## monoclinic Y8As4S3 (space group C2/m, #12)
ML-r²SCAN results
resistivity at 300 K: 42.8 μΩ cm

## Ag2CaF4 (space group Pbam)
ML-r²SCAN results
bulk modulus: 62 GPa

## Rh in Al at 750 K
ML-r²SCAN results
free energy of segregation to grain boundaries: -0.51 eV

## KAlP2S6 (space group Fdd2)
ML-r²SCAN results
electronic permittivity: 4.04